Estimates, from a fitted model

For each compound: ML-estimated band gap E_g [eV]; ML-estimated average atomic volume [Å^3]; ML-estimated bulk modulus B [GPa]; ML-estimated Debye temperature [K]
Be₀.₅₂Zn₀.₄₈O: 5.25, 9.19, 170, 651
Ca₂WO₅: 3.91, 12.93, 105, 435
Ba4Pr6Eu3Ge2S20: 1.86, 25.3, 55, 253
Ag1.44Cu1.56TaS4: 2.65, 22.4, 33.6, 204
Li2CdBr4: 4.61, 25.6, 22.7, 175
Ag₀.₄Cu₁.₆CdGeSe₄: 1.23, 23.5, 62, 223
I₃Se₉Zn₂: 1.99, 30.2, 16.5, 150
InWN₂.₉₂O₀.₀₈: 1.96, 13.62, 129, 350
Ba₂CeS₄: 2.41, 28.4, 47.8, 245
Cs₄ScAs₃Se₇: 1.60, 33.6, 18.5, 149
SrCuSCl: 2.88, 21.2, 54, 282
LiP₀.₀₅N₀.₉₅O₃: 4.41, 10.02, 34.3, 430
Ca₂Sb₂S₃O₂ (P2₁/c, no. 14): 2.34, 21.2, 38.9, 255
cesium hexaiodozirconate: 2.30, 43.9, 11.3, 107
Cs2SiIn2HgO7: 3.20, 17.13, 70, 248
Rb2LiSb: 1.23, 38.0, 14.8, 154
Ag₀.₉₂Cs₀.₀₈ScO₂: 3.79, 13.94, 131, 357
LaMgAsO: 1.87, 20.0, 75, 362
YCsS2: 3.89, 28.8, 46.1, 268
Mo₂Se₃O (P3m1, no. 156): 1.50, 18.41, 55, 272
RuSi₀.₅₂Ge₀.₄₈: 0.19, 13.36, 197, 427
NaFe₂O₂: 1.47, 11.90, 79, 384
Rb₂SBr₄Cl₂: 2.19, 30.9, 14.8, 144
FeAs₁.₈Se₀.₂: 0.13, 15.60, 119, 460